These calculated values have been blurred a little, so none is exact

{"compound": "4H-SiC", "system": "aluminum dopant on a silicon site neighboring a scandium dopant on a silicon site", "method": "approximate HSE", "binding energy (neutral pair from neutral constituents, energy cost of separating the pair) [eV]": 0.29}
{"compound": "HfZrO₄", "space_group": "Pc, monoclinic", "system": "scandium dopant on a hafnium site neighboring a silicon dopant on a hafnium site, an ordered alloy", "method": "approximate HSE", "remark": "some electrons of Sc_Hf–Si_Hf(-2) may be the host's own", "binding energy ((Sc(Hf)-Si(Hf))²⁻ formed from Sc(Hf)¹⁻ + Si(Hf)¹⁻, energy cost of separating the pair) [eV]": -0.1}